Values estimated by a neural network for known or invented materials (not first-principles results)

We ran ML-r2SCAN on La₃Cu₂Zn₂P₄ in Immm, #71 and found that its shear modulus G is 52 GPa.

We ran ML-r2SCAN on HoTi₃₁C₃₁H in Cm, #8 and found that its shear modulus G is 186 GPa.

We ran ML-r2SCAN on Al₂Fe₅NiPd₄ in P3m1, #156 and found that its shear modulus G is 50 GPa.

When BeH₂ in Fm-3m, #225 is calculated with ML-r2SCAN, the shear modulus G is 43 GPa.